- Zr6TeS17 [Pm], neutral S vacancy, S-rich: ML-r2SCAN+rVV10 E_form 0.32 eV
- LiHgPuO5 [C2/c], Hg on Pu's site: ML-r2SCAN with HSE06 band edges (remark: further charges may be stable) acceptor ionization energy (0/−) 1.35 eV
- amorphous B52Mg26K22 oxide: ML-r2SCAN+rVV10 (remark: a learned potential made the glass) formation energy E_f -2.62 eV/atom
- Hf2AlZn8Co5 [Pmm2]: ML-r²SCAN plasma frequency ω_p 2.44 eV
- junction between AgNbO3 and Ba0.5Sr0.5Zr0.75Sn0.25O3, coherently strained to (001)-oriented LaYO3: an ML model of a dielectric-dependent hybrid with spin–orbit coupling (remark: this method failed a lab check) conduction-band edge of Ba0.5Sr0.5Zr0.75Sn0.25O3 above that of AgNbO3 2.63 eV
- Sc [P63/mmc], dilute Cu solute: ML-r²SCAN impurity solution energy relative to its pure element 0.23 eV
- film of CoPt (001) on tetragonal ZrO2 (001): ML-r2SCAN+rVV10 (remark: this method failed a lab check) work of separation per unit area 1.85 J/m^2
- Mg6GaSi2 [Cm]: ML-r²SCAN ΔH_f -0.08 eV/atom
- Ta3Nb3Ir2O18 [P3]: ML-HSE06 electronic part of the relative permittivity (ε_el) 5.49
- K2Li2Cu4SnS6 [P1]: ML-r²SCAN incompressibility 34.7 GPa
- Sr2GeO3 [P1]: ML-r2SCAN, quasi-harmonic to first order mean linear thermal expansion coefficient at room temperature from r2SCAN 12.1 ×10⁻⁶ K⁻¹
- RaTcO3 [P63/mmc]: ML-r²SCAN electron effective mass 2.74 mₑ
- Ca16InAgIr4 [Amm2]: ML-r²SCAN predicted bandgap 0.00 eV
- Ac3RuC4 (111) surface [C2/m]: ML-r²SCAN WF 2.54 eV
- Ba5Sn3Rh2F30 [F222]: ML-r²SCAN electron effective mass 29 mₑ
- TbAl7VZn7Mo7O32 [P-4m2]: ML-HSE06 electronic part of the relative permittivity (ε_el) 4.22